Surrogate-model predictions

Q: What does estimated r²SCAN+rVV10 give for a tungsten carbide (11-20) (P-6m2)/yttrium disilicide (103) (I41/amd) junction?
A: The work of separation is 3.21 J/m².

Task: estimate the estimated r²SCAN+rVV10 result for an YbHg (111) (Pm-3m)/tantalum disulfide (0001) (P63/mmc) junction.
Answer: work of separation 2.06 J/m²

Task: estimate the estimated r²SCAN+rVV10 result for a Zr5Al3C (10-10) (P63/mcm)/tantalum nitride (10-11) (P-6m2) junction.
Answer: work of separation 3.52 J/m²

Task: estimate the estimated r²SCAN+rVV10 result for Im-3m W(111) on Pmmn Cu3Ge(100).
Answer: work of separation 3.59 J/m²

Q: What does estimated r²SCAN+rVV10 give for a titanium aluminide (001) (P4/mmm)/LaNi2 (111) (Fd-3m) junction?
A: The work of separation is 2.66 J/m².

Q: What does estimated r²SCAN+rVV10 give for a Pd16S7 (110) (I-43m)/lead telluride (110) (Fm-3m) junction (remark: this method failed a lab check: work of separation)?
A: The work of separation is 1.58 J/m².

Q: What does estimated r²SCAN+rVV10 give for a neodymium monoselenide (100) (Fm-3m)/Cu2CdGeTe4 (001) (I-42m) junction (remark: this method failed a lab check: work of separation)?
A: The work of separation is 1.1 J/m².

Task: estimate the estimated r²SCAN+rVV10 result for a tungsten (110) (Im-3m)/gallium oxide (10-11) (R-3c) junction (remark: this method failed a lab check: work of separation).
Answer: work of separation 2.77 J/m²

Q: What does estimated r²SCAN+rVV10 give for a Pd3Te2 (110) (Cmcm)/Ti2AlN (0001) (P63/mmc) junction?
A: The work of separation is 4.04 J/m².

Task: estimate the estimated r²SCAN+rVV10 result for a Co2FeSi (110) (Fm-3m)/silver subfluoride (10-10) (P-3m1) junction.
Answer: work of separation 2.21 J/m²

Q: What does estimated r²SCAN+rVV10 give for P-3m1 Sc2C(01-11) on Pm-3m SrTiO3(110) (remark: this method failed a lab check: work of separation)?
A: The work of separation is 2.07 J/m².

Q: What does estimated r²SCAN+rVV10 give for a LiGa (100) (Fd-3m)/titanium monoboride (001) (Pnma) junction?
A: The work of separation is 3.07 J/m².

Q: What does estimated r²SCAN+rVV10 give for P-43n Ag3PO4(110) on P42/mnm GeO2(110)?
A: The work of separation is 0.58 J/m².

Q: What does estimated r²SCAN+rVV10 give for a titanium nitride (100) (Fm-3m)/indium nitride (0001)B (P63mc) junction (remark: this method failed a lab check: work of separation)?
A: The work of separation is 2.57 J/m².

Task: estimate the estimated r²SCAN+rVV10 result for a titanium (0001) (P63/mmc)/Ba4As2O (101) (I4/mmm) junction (remark: this method failed a lab check: work of separation).
Answer: work of separation 1.48 J/m²

Task: estimate the estimated r²SCAN+rVV10 result for a copper tungsten sulfide (001) (I-42m)/thorium dioxide (110) (Fm-3m) junction.
Answer: work of separation 0.56 J/m²

Q: What does estimated r²SCAN+rVV10 give for a thorium oxytelluride (001) (P4/nmm)/silver indium oxide (01-12) (R-3m) junction?
A: The work of separation is 0.47 J/m².

Task: estimate the estimated r²SCAN+rVV10 result for an antimony (01-15) (R-3m)/RbLaO2 (0001) (R-3m) junction (remark: this method failed a lab check: work of separation).
Answer: work of separation 0.31 J/m²

Q: What does estimated r²SCAN+rVV10 give for a molybdenum diboride (10-11) (R-3m)/yttrium tetraboride (100) (P4/mbm) junction?
A: The work of separation is 3.68 J/m².

Q: What does estimated r²SCAN+rVV10 give for Al3Sc(111) on RuB2(110) (ruthenium diboride structure) (remark: this method has passed no lab check, and failed one on pairs that react)?
A: The work of separation is 3.29 J/m².

Task: estimate the estimated r²SCAN+rVV10 result for P63/mmc Tl(10-10) on Fm-3m LaMg3(110).
Answer: work of separation 1.37 J/m²

Task: estimate the estimated r²SCAN+rVV10 result for a potassium (110) (Im-3m)/lithium selenide (110) (Fm-3m) junction (remark: this method failed a lab check: work of separation).
Answer: work of separation 0.38 J/m²

Task: estimate the estimated r²SCAN+rVV10 result for a CaTi2O4 (010) (Cmcm)/erbium (0001) (P63/mmc) junction.
Answer: work of separation 3.11 J/m²

Q: What does estimated r²SCAN+rVV10 give for an YMg (100) (Pm-3m)/CdZnTe2 (001) (P-4m2) [zincblende (100)] junction (remark: this method failed a lab check: work of separation)?
A: The work of separation is 1.92 J/m².

Task: estimate the estimated r²SCAN+rVV10 result for a Bi4Se3 (0001) (R-3m)/MnIr (112) (P4/mmm) junction.
Answer: work of separation 1.9 J/m²

Q: What does estimated r²SCAN+rVV10 give for a Nb3Si2 (110) (P4/mbm)/Mo3B2 (100) (P4/mbm) junction?
A: The work of separation is 4.99 J/m².

Q: What does estimated r²SCAN+rVV10 give for a cobalt (100) (Fm-3m)/zinc telluride (100) (F-43m) junction (remark: this method failed a lab check: work of separation)?
A: The work of separation is 1.56 J/m².

Q: What does estimated r²SCAN+rVV10 give for a molybdenum phosphide (10-11) (P-6m2)/zinc germanium nitride (100) (Pna21) junction (remark: this method failed a lab check: work of separation)?
A: The work of separation is 2.57 J/m².

Q: What does estimated r²SCAN+rVV10 give for a molybdenum dioxide (001) (P42/mnm)/titanium digermanide (111) (Fddd) junction?
A: The work of separation is 1.34 J/m².

Q: What does estimated r²SCAN+rVV10 give for Pnma NiGe(101) on R-3m KYS2(0001) (remark: this method failed a lab check: work of separation)?
A: The work of separation is 0.46 J/m².

Q: What does estimated r²SCAN+rVV10 give for a RbTbSe2 (10-11) (R-3m)/magnesium bismuthate (110) (P42/mnm) junction?
A: The work of separation is 1.01 J/m².

Q: What does estimated r²SCAN+rVV10 give for a palladium (110) (Fm-3m)/SrBiO3 (010) (P21/c) junction (remark: this method failed a lab check: work of separation)?
A: The work of separation is 1.8 J/m².